Learned estimates of DFT results for real and hypothetical materials (not calculations):

With ML-r2SCAN with HSE06's shift, we obtain for a-Sn0.08As0.39Se0.53 (remark: a learned potential made the glass; this method failed a lab check) an estimated Tauc gap of 1.31 eV. Calculations on a-AlZrOxNy (Al:Zr = 54:46, O:N = 33:67) with ML-r2SCAN with HSE06's shift (remark: a learned potential made the glass; this method failed a lab check) yield an estimated Tauc gap of 3.27 eV. With ML-r2SCAN with HSE06's shift, we obtain for a-Sb0.27Se0.73 (remark: a learned potential made the glass; this method failed a lab check) an estimated Tauc gap of 1.20 eV. With ML-r2SCAN with HSE06's shift, we obtain for a-Si0.72Nb0.16La0.12O2.02 (remark: a learned potential made the glass; this method failed a lab check) an estimated Tauc gap of 4.87 eV. Calculations on a-Hf0.67Lu0.18Ta0.08Zr0.07O1.95 with ML-r2SCAN with HSE06's shift (remark: a learned potential made the glass; this method failed a lab check) yield an estimated Tauc gap of 5.16 eV. Calculations on a-Sr0.43Zr0.36Ti0.21O1.57 with ML-r2SCAN with HSE06's shift (remark: a learned potential made the glass; this method failed a lab check) yield an estimated Tauc gap of 4.75 eV. With ML-r2SCAN with HSE06's shift, we obtain for amorphous Sr30Nb27Co24B19 oxide (remark: a learned potential made the glass; this method failed a lab check) an estimated Tauc gap of 4.41 eV. With ML-r2SCAN with HSE06's shift, we obtain for a-Ge0.33As0.26Se0.41 (remark: a learned potential made the glass; this method failed a lab check) an estimated Tauc gap of 1.02 eV. With ML-r2SCAN with HSE06's shift, we obtain for a-Si0.56Y0.21Ti0.16Zr0.07O1.895 (remark: a learned potential made the glass; this method failed a lab check) an estimated Tauc gap of 4.61 eV. Calculations on a-Te0.75W0.14Nb0.11O2.195 with ML-r2SCAN with HSE06's shift (remark: a learned potential made the glass; this method failed a lab check) yield an estimated Tauc gap of 3.53 eV. Calculations on amorphous Ti83Ni17 oxide with ML-r2SCAN with HSE06's shift (remark: a learned potential made the glass; this method failed a lab check) yield an estimated Tauc gap of 3.94 eV. With ML-r2SCAN with HSE06's shift, we obtain for a-Al0.5Si0.3B0.2O1.65 (remark: a learned potential made the glass; this method failed a lab check) an estimated Tauc gap of 6.46 eV. Calculations on a-Ta0.76S0.24 with ML-r2SCAN with HSE06's shift (remark: a learned potential made the glass; this method failed a lab check) yield an estimated Tauc gap of 2.93 eV. Calculations on a-LaZrHfOxNy (La:Zr:Hf = 68:16:16, O:N = 80:20) with ML-r2SCAN with HSE06's shift (remark: a learned potential made the glass; this method failed a lab check) yield an estimated Tauc gap of 3.47 eV. With ML-r2SCAN with HSE06's shift, we obtain for amorphous Ge34Si50S16 (remark: a learned potential made the glass; this method failed a lab check) an estimated Tauc gap of 1.01 eV. Calculations on amorphous Ti49Al23Hf21P7 oxynitride with 22% N with ML-r2SCAN with HSE06's shift (remark: a learned potential made the glass; this method failed a lab check) yield an estimated Tauc gap of 3.51 eV.